The following values are all machine-learning estimates of the named functional's results, rather than calculations or measurements. Some random noise has been added.

In this work, the interface segregation energy for a single B interstitial at the boundary between Si(110) and a film of Ta3Sn (remark: an idealized interface) at the ML-r2SCAN level is -3.9 eV.
According to ML-r2SCAN, the dopant segregation energy for the N interstitial at the junction of Hf5Si3 and Ge(111) (remark: an idealized interface) equals -2.75 eV.
In this work, the segregation energy per dopant atom for the C49-TiSi2/SiGe(001) heterointerface hosting an extra F atom between lattice sites (remark: an idealized interface) at the ML-r2SCAN level is -1.5 eV.
Within the ML-r2SCAN approximation, the segregation energy (best interface site versus semiconductor bulk, negative values favour pile-up) for a single Zr interstitial at the interface of GdSi2 (ThSi2 type) on Ge(111) (remark: an idealized interface) takes the value -2.6 eV.
If you need the segregation energy (best interface site versus semiconductor bulk, negative values favour pile-up) for Ru at an interstitial site where Ni2In3 meets Si(001) (remark: an idealized interface), ML-r2SCAN gives -1.93 eV.
In the ML-r2SCAN description of the Li_i defect at the interface of Al on Ge(111) (remark: an idealized interface), the segregation energy (energy change on moving the dopant from inside the semiconductor to its most stable interface site) is -0.2 eV.
The value we adopt for the ML-r2SCAN solute segregation energy (energy with the dopant at its preferred interface site less that with it in the semiconductor) of substitutional In at the interface between ScRu and Si(111) (remark: an idealized interface) is about -1.6 eV.
